amorphous As₀.₂₆Te₀.₄₄Se₀.₀₉S₀.₂₁ | ML-r2SCAN+rVV10 (remark: a learned potential made the glass) | gravimetric density: 4.75 g/cm^3
Al (Im3̄m, no. 229), dilute Sn solute | ML-r2SCAN meta-GGA | impurity solution energy relative to its pure element: 1.12 eV
CuAl3O6 (Pna21) | ML-HSE06 hybrid DFT | estimated band-gap energy: 2.36 eV
amorphous Al₀.₉₁La₀.₀₉O₁.₅ | ML-r2SCAN+rVV10 (remark: a learned potential made the glass) | ΔEf: -3.29 eV atom⁻¹
H₂₆PbC₄₀ClO₈ (Imma, no. 74) | ML-HSE06 hybrid DFT | estimated band-gap energy: 0.93 eV
Sr6BeSb2 (P-62m) | ML-r2SCAN+rVV10 | estimated band-gap energy: 0.00 eV
In3Ga2Al4P9 (Imm2) | ML-HSE06 hybrid DFT | estimated band-gap energy: 2.24 eV
LaAgTeS (P21/c), (11-1) surface, from the bulk band edges | ML-HSE06 hybrid DFT | IP: 5.16 eV
amorphous Sb₀.₂₂Te₀.₆₂S₀.₁₆ | ML-r2SCAN+rVV10 (remark: a learned potential made the glass) | gravimetric density: 5.46 g/cm^3
Na2Ti3O7 (P21/m) | ML-HSE06 hybrid DFT | estimated band-gap energy: 4.75 eV
amorphous aluminum scandium oxynitride (Sc/(Al+Sc) = 0.41, N/(N+O) = 0.24) | an ML model of a learned potential | specific mass: 3.38 g/cm^3
Zr15Ag2Hg2Sb (R-3c), neutral Hg vacancy, Hg-rich | ML-r2SCAN+rVV10 | ΔEf: 3.62 eV
amorphous Si98Ta2 oxide | ML-r2SCAN+rVV10 (remark: a learned potential made the glass) | elastic modulus: 67 GPa
C2 Ge2 Zr3 (R3̄m, no. 166) | ML-r2SCAN meta-GGA | average linear thermal expansion coefficient at 300 K: 8.4 10⁻⁶/K
Ga₀.₈₇₅In₀.₁₂₅As/In₀.₅₆₂₅Al₀.₁₈₇₅Ga₀.₂₅As heterojunction, strained to Ge (110) | ML-HSE06 + spin-orbit coupling (remark: this method failed a lab check) | conduction band offset Ec(second layer) − Ec(first layer): -0.08 eV
Cu1 Dy2 Mo4 O12 (P1̄, no. 2), Cu vacancy hopping, ion charge: 2, path: the easiest | ML-HSE06 on a learned potential's paths | activation energy for migration: 1.21 eV